Surrogate-model predictions

At the surrogate r²SCAN+rVV10 level, Au(001) on top of YB2(10−11) (aluminium diboride type) (remark: this method has passed no lab check, and failed one on pairs that react) shows a work of separation (WoS) of 2.85 J m⁻².